According to ML-r²SCAN+rVV10, C30H32P2O8 in P-1 has an electron effective mass of 8 electron masses. At the ML-r²SCAN+rVV10 level, Ca4MnTe5 in I-4 shows an electron effective mass of 1.5 electron masses.